All values below are estimates from a machine-learned model of what the named method would give, not calculations or measurements. Some random noise has been added.

The ML-predicted hybrid DFT (HSE06) prediction for the binding energy (positive if they attract) (between neutral defects) of Bi on Ge's site next to interstitial F in alpha-quartz GeO2 (P3121) is about 3.97 eV.
The ML-predicted hybrid DFT (HSE06) number for the binding energy of the complex for neutral pair from neutral constituents (> 0 is attractive) of Sb on C's site next to interstitial O in 3C-SiC (F-43m) is about 1.70 eV.
ML-predicted hybrid DFT (HSE06) predicts the E_b (neutral defects, positive = bound) for a Cr_i-Mn_i pair in fluorite CaF2 to be 1.12 eV.
The entry for the Pt-Te pair (PtZn–TeS) in zinc-blende ZnS (F-43m) records the ML-predicted hybrid DFT (HSE06) binding energy (positive if they attract) (between neutral defects) as 0.9 eV.
Estimated binding energy (positive if they attract) (between neutral defects) for interstitial Cl next to interstitial Na in anatase TiO2 (I41/amd) (ML-predicted hybrid DFT (HSE06)): about 2.8 eV.
ML-predicted hybrid DFT (HSE06) puts the binding energy of the complex for neutral pair from neutral constituents (energy released on pairing) for the complex formed by Ba incorporated on the W sublattice and the vanadium interstitial in 2H-tungsten(IV) selenide at about 2.23 eV.
For the Ni_Ga–Nb_i center in CuAu-I ordered InGaAs2 (ordered mixed crystal), the E_b (neutral pair from neutral constituents, energy cost of separating the pair) at the ML-predicted hybrid DFT (HSE06) level of theory is 2.2 eV.
In ML-predicted hybrid DFT (HSE06), the binding energy of the complex (neutral defects, energy released on pairing) associated with Cr on Be's site next to Ta on Be's site in wurtzite BeO (P63mc) is 1.75 eV.
The ML-predicted hybrid DFT (HSE06) pair stabilization energy (energy saved by combining two neutral defects into a neutral complex) for one Ta atom adsorbed on the sheet with a single Pd adatom as its nearest neighbour in single-layer MoSe2 is 1.9 eV.
Within the ML-predicted hybrid DFT (HSE06) approximation, the pairing energy (energy released on pairing) for neutral pair from neutral constituents for the Br_O-Y_Sn complex in α-SnO takes the value 0.23 eV.
